Machine-learning estimates for real and hypothetical materials (not calculations)

| Compound | Symmetry | Theory | Interband ε2 (0.5 eV) |
|---|---|---|---|
| Pt₇Te | Pmm2, no. 25 | ML-r²SCAN | 147 |